Estimates, from a fitted model

# ML-estimated lattice thermal conductivity κ_L [W/m·K]
MnGeZn0.05Pd0.95: 1.96
NiP7Pd3: 13.6
Mg2Sb2Tb: 4.34
Cu3P7Sn: 3.94
CsMnAs0.95N0.05: 1.95
As6PdRu: 4.39
Ca4SbTe4: 1.32
TiFeCo0.25Sb0.5In0.5: 4.82
Fe0.44Co0.56As2: 12.3
In0.86SbPd0.75Rh0.25: 1.46
Na4SnS3: 1.29
As3Cd2EuHgK: 0.79
InNbRu2: 5.7
GaTe2Zr: 2.62
FeS6Ta3: 6.9
Fe3P2Sc: 10.0
Bi2FeTe: 1.33
CuOSbSe: 1.31
cubic Ce0.364Tm0.546Co4Sb11.97 (Im-3, cubic): 1.85
EuSbCu0.9Au0.1: 1.86
Eu6FeNi: 1.26
MgPd2Ta: 4.46
Bi3GeSbSe7: 0.61